Estimates for ideal, clean interfaces

{"formula": "Fddd RuAl₂(111)/Fm3̄m SrTe(100) stack", "xc": "ML-predicted r2SCAN+rVV10", "work per unit area to separate the interface into two free surfaces [J m-2]": 0.71}
{"formula": "C2/m Ni₃Sn₄(201̄)/Pnma PtSi(101) stack", "xc": "ML-predicted r2SCAN+rVV10", "work per unit area to separate the interface into two free surfaces [J m-2]": 2.47}
{"formula": "Pm3̄m NdB₆(111)/Pm3̄m PrB₆(111) stack", "xc": "ML-predicted r2SCAN+rVV10", "work per unit area to separate the interface into two free surfaces [J m-2]": 2.88}
{"formula": "R-3c Zr3O(10-11) on I-42m Cu2WS4(001)", "xc": "ML-predicted r2SCAN+rVV10", "remark": "this method failed a lab check: work of separation", "work per unit area to separate the interface into two free surfaces [J m-2]": 1.82}
{"formula": "P4/mbm YB₄(001)/Fd3̄m Bi₂Ru₂O₇(100) stack", "xc": "ML-predicted r2SCAN+rVV10", "work per unit area to separate the interface into two free surfaces [J m-2]": 4.33}
{"formula": "Fm3̄m Cu(111)/Cmcm YSi(111) stack", "xc": "ML-predicted r2SCAN+rVV10", "work per unit area to separate the interface into two free surfaces [J m-2]": 2.49}
{"formula": "P6/mmm NbAu2(10-10) on Fm-3m NaCl(100)", "xc": "ML-predicted r2SCAN+rVV10", "remark": "this method failed a lab check: work of separation", "work per unit area to separate the interface into two free surfaces [J m-2]": 0.69}
{"formula": "I-42m V3S(100) on F-43m TbNiSb(100)", "xc": "ML-predicted r2SCAN+rVV10", "remark": "this method failed a lab check: work of separation", "work per unit area to separate the interface into two free surfaces [J m-2]": 2.94}